# Estimates from a network trained on simulations for real and hypothetical materials

With ML-r2SCAN, we obtain for Al2C in I41/amd, tetragonal a shear modulus of 103 GPa.
Calculations on Rh2Pu3Cl18 in I4122, tetragonal with ML-r2SCAN+U yield a shear modulus of 9.7 GPa.
With ML-r2SCAN, we obtain for LiCa3Ba8O16 in P1 a shear modulus of 33.5 GPa.
With ML-r2SCAN, we obtain for Cu2FeSnO4 in I-42m a shear modulus of 23.7 GPa.